Estimates from a network trained on simulations for known or invented materials (not calculations).

Calculations on Y2Ni3C in R-3m, No. 166 with ML-DFT-r2SCAN yield a real relative permittivity (n² − k²) at 633 nm of 1.1.
With ML-DFT-r2SCAN, we obtain for Ca4LaMgZn8In6 in P-42m, No. 111 a real relative permittivity (n² − k²) at 633 nm of -5.2.
With ML-DFT-r2SCAN, we obtain for Zn3InAg2Sn in P4/mbm, No. 127 a real relative permittivity (n² − k²) at 633 nm of -32.5.
With ML-DFT-r2SCAN, we obtain for ErZnIn in P63/mmc, No. 194 a real relative permittivity (n² − k²) at 633 nm of -2.4.